Estimated by a model fitted to DFT

Task: estimate the ML-r2SCAN+rVV10 result for the Bi2Ti4O11(20-1)/trigonal Pr2O3(0001) interface.
Answer: ideal work of separation (W_sep) 1.1 J/m^2